formula & functional & remark & effective work function (EWF) [eV] \\
\hline
Ca3Mo/a-Al2O3 interface, interfacial oxygen 2 nm⁻² & ML-DFT-r2SCAN & a learned potential made the glass; this method failed a lab check & 3.2 \\
Zr3In/a-ZrO2 interface, interfacial oxygen 7 nm⁻² & ML-DFT-r2SCAN & a learned potential made the glass; this method failed a lab check & 3.6 \\
crystalline Cd3Au/a-ZrO2 interface & ML-DFT-r2SCAN & a learned potential made the glass; this method failed a lab check & 4.1 \\
Al3Ba/a-Al2O3 interface & ML-DFT-r2SCAN & a learned potential made the glass; this method failed a lab check & 3.3 \\
crystalline NbAlN2/a-ZrO2 interface, interfacial oxygen 7 nm⁻² & ML-DFT-r2SCAN & a learned potential made the glass; this method failed a lab check & 4.4 \\
Rh3Al/a-HfSiO4 interface & ML-DFT-r2SCAN & a learned potential made the glass; this method failed a lab check & 4.7 \\
Be3Ni/a-HfO2 interface & ML-DFT-r2SCAN & a learned potential made the glass; this method failed a lab check & 3.6 \\
BiMo on amorphous HfO2 with 2 O/nm² between them & ML-DFT-r2SCAN & a learned potential made the glass; this method failed a lab check & 4.5 \\
largely disordered LaCo/a-ZrO2 interface & ML-DFT-r2SCAN & a learned potential made the glass; this method failed a lab check & 3.5 \\
Rh3Be/a-Al2O3 interface & ML-DFT-r2SCAN & a learned potential made the glass; this method failed a lab check & 4.7 \\
crystalline Mo3Be/a-ZrO2 interface & ML-DFT-r2SCAN & a learned potential made the glass; this method failed a lab check & 3.9 \\
HfMn/a-ZrO2 interface, interfacial oxygen 7 nm⁻² & ML-DFT-r2SCAN & a learned potential made the glass; this method failed a lab check & 3.7 \\
Ti3Ta/a-ZrO2 interface & ML-DFT-r2SCAN & a learned potential made the glass; this method failed a lab check & 3.8 \\
CoMo on amorphous ZrO2 & ML-DFT-r2SCAN & a learned potential made the glass; this method failed a lab check & 4.2 \\
Pb3Y on amorphous HfO2 & ML-DFT-r2SCAN & a learned potential made the glass; this method failed a lab check & 3.5 \\
Pb3Ti on amorphous HfO2 & ML-DFT-r2SCAN & a learned potential made the glass; this method failed a lab check & 3.8 \\
Ru3Cd/a-HfO2 interface & ML-DFT-r2SCAN & a learned potential made the glass; this method failed a lab check & 4.0 \\
crystalline Ti3Nb/a-ZrO2 interface & ML-DFT-r2SCAN & a learned potential made the glass; this method failed a lab check & 3.6 \\
crystalline TaWN2/a-ZrO2 interface & ML-DFT-r2SCAN & a learned potential made the glass; this method failed a lab check & 4.4 \\
Ga3Ru/a-Al2O3 interface & ML-DFT-r2SCAN & a learned potential made the glass; this method failed a lab check & 3.8 \\
nickel monoaluminide/a-SiO2 interface & ML-DFT-r2SCAN & a learned potential made the glass; this method failed a lab check & 4.1 \\
crystalline V3Ru/a-ZrO2 interface, interfacial oxygen 4.5 nm⁻² & ML-DFT-r2SCAN & a learned potential made the glass; this method failed a lab check & 3.9 \\
largely disordered Tc3Sr/a-Al2O3 interface & ML-DFT-r2SCAN & a learned potential made the glass; this method failed a lab check & 3.3 \\
crystalline HfAlN2/a-HfSiO4 interface, interfacial oxygen 7 nm⁻² & ML-DFT-r2SCAN & a learned potential made the glass; this method failed a lab check & 4.8 \\
largely disordered Tl3Mg/a-ZrO2 interface, interfacial oxygen 2 nm⁻² & ML-DFT-r2SCAN & a learned potential made the glass; this method failed a lab check & 4.1 \\
largely disordered CdPt on amorphous HfO2 with 7 O/nm² between them & ML-DFT-r2SCAN & a learned potential made the glass; this method failed a lab check & 5.7 \\
Ni3Hf/a-SiO2 interface & ML-DFT-r2SCAN & a learned potential made the glass; this method failed a lab check & 4.1 \\
crystalline TaYN2 on amorphous SiO2 & ML-DFT-r2SCAN & a learned potential made the glass; this method failed a lab check & 3.6 \\
crystalline Ni3Mo/a-ZrO2 interface, interfacial oxygen 4.5 nm⁻² & ML-DFT-r2SCAN & a learned potential made the glass; this method failed a lab check & 4.7 \\
Hf3Rh/a-ZrO2 interface & ML-DFT-r2SCAN & a learned potential made the glass; this method failed a lab check & 3.7 \\
HfRh/a-Al2O3 interface, interfacial oxygen 4.5 nm⁻² & ML-DFT-r2SCAN & a learned potential made the glass; this method failed a lab check & 4.1 \\
crystalline NbZrN2 on amorphous Al2O3 & ML-DFT-r2SCAN & a learned potential made the glass; this method failed a lab check & 4.1 \\